At the ML-r2SCAN with HSE06 band edges level, TiPdGe/4H-SiC (0001) (remark: this method failed a lab check) shows an n-type Schottky barrier height of 1.1 eV. According to ML-r2SCAN+rVV10 with HSE06 band edges, P-3m1 TiTe2(0001) on Pm-3m LaAlO3(100) (remark: this method failed a lab check) has an n-type Schottky barrier height of 3.3 eV.